- Na3AgO2 (Ibam, no. 72), Mg_Na: ML-r²SCAN with HSE06 band edges (remark: further charges may be stable) ε(+/0) − Ev 2.0 eV
- film of hexagonal NiAs(10-10) on trigonal La2O3(0001): ML-r²SCAN+rVV10 (remark: this method failed a lab check) work of separation per unit area 0.7 J m-2
- Cs2HgCdBr6(110) (Fm-3m, no. 225): ML-r2SCAN ionization potential (IP) 6.6 eV
- film of cubic NbC(100) on orthorhombic perovskite NaMgF3(101): ML-r²SCAN+rVV10 (remark: this method failed a lab check) work of separation per unit area 0.8 J m-2
- CuSn2S4 (P4_332, no. 212), neutral v_S, S-rich: ML-r²SCAN+rVV10 defect formation enthalpy ΔHf 1.5 eV
- cobalt-iron-boron amorphous alloy (50 at.% Co, 29 at.% Fe and 21 at.% B): ML-r2SCAN (remark: a learned potential made the glass) energy of formation from the elements 0.0 eV per atom
- film of C-type Ho2O3(110) on palmierite-type Sr3V2O8(0001): ML-r²SCAN+rVV10 (remark: this method failed a lab check) work of separation per unit area 1.7 J m-2
- Ir3Pt2Al2 (C2/m): ML-r2SCAN ħω_p 3.8 eV
- amorphous Al88Ti12 oxynitride with 25% N: ML-r²SCAN with HSE06's shift (remark: a learned potential made the glass; this method failed a lab check) predicted Tauc gap energy ET 3.8 eV
- Pm-3m K3AuO(110) on I-4 InPS4(100): ML-r²SCAN+rVV10 (remark: this method failed a lab check) work of separation per unit area 0.5 J m-2
- amorphous Mn56La44 oxide: ML-r2SCAN (remark: a learned potential made the glass) static relative permittivity εr 17
- amorphous SiO2/HfO2 with an oxide layer of Ga: ML-r2SCAN (remark: a learned potential made the glass; this method failed a lab check; the HfO2 is largely crystalline) threshold voltage shift ΔVth 0.13 V